Surrogate-model predictions

## cubic holmium arsenide (100)/cubic titanium carbide (100) junction
ML-predicted r2SCAN+rVV10 results
ideal work of separation: 1.18 J/m2

## cubic ThGe(100)/tetragonal calcium hydride bromide (001) junction
ML-predicted r2SCAN+rVV10 results
remark: this method failed a lab check: work of separation
ideal work of separation: 0.28 J/m2

## cubic terbium arsenide (100)/cubic carbon(100) junction
ML-predicted r2SCAN+rVV10 results
remark: this method failed a lab check: work of separation
ideal work of separation: 2.74 J/m2

## F-43m ZnTe(111)B on R-3m KLaS2(0001)
ML-predicted r2SCAN+rVV10 results
ideal work of separation: 0.53 J/m2

## hexagonal osmium(0001)/orthorhombic trinickel boride (010) junction
ML-predicted r2SCAN+rVV10 results
ideal work of separation: 5.35 J/m2

## cubic platinum(100)/orthorhombic Cs₂Se₃(110) junction
ML-predicted r2SCAN+rVV10 results
remark: this method failed a lab check: work of separation
ideal work of separation: 1.39 J/m2

## Pnma Co2Si(101) on P63/mmc PdTe(0001)
ML-predicted r2SCAN+rVV10 results
ideal work of separation: 3.27 J/m2

## cubic cesium hexachlorostannate (111)/tetragonal zirconia(101) junction
ML-predicted r2SCAN+rVV10 results
ideal work of separation: 0.39 J/m2

## cubic vanadium(110)/trigonal germanium dioxide (101̄1) junction
ML-predicted r2SCAN+rVV10 results
remark: this method failed a lab check: work of separation
ideal work of separation: 3.5 J/m2

## cubic DyNiSb(100)/tetragonal zinc fluoride (101) junction
ML-predicted r2SCAN+rVV10 results
ideal work of separation: 1.72 J/m2

## orthorhombic nickel monoboride (010)/cubic cesium fluoride (100) junction
ML-predicted r2SCAN+rVV10 results
remark: this method failed a lab check: work of separation
ideal work of separation: 0.33 J/m2

## cubic scandium monosulfide (100)/orthorhombic BaSiN₂(010) junction
ML-predicted r2SCAN+rVV10 results
remark: this method failed a lab check: work of separation
ideal work of separation: 0.34 J/m2

## orthorhombic tantalum monoboride (111)/cubic tantalum nitride (100) junction
ML-predicted r2SCAN+rVV10 results
ideal work of separation: 3.47 J/m2

## tetragonal CdZnTe₂(001) [zincblende (100)]/cubic lithium fluoride (100) junction
ML-predicted r2SCAN+rVV10 results
ideal work of separation: 0.29 J/m2

## tetragonal Hf₅Te₄(110)/cubic DyNiSb(110) junction
ML-predicted r2SCAN+rVV10 results
remark: this method failed a lab check: work of separation
ideal work of separation: 1.4 J/m2

## orthorhombic strontium stannate (010)/cubic barium oxide (100) junction
ML-predicted r2SCAN+rVV10 results
ideal work of separation: 2.69 J/m2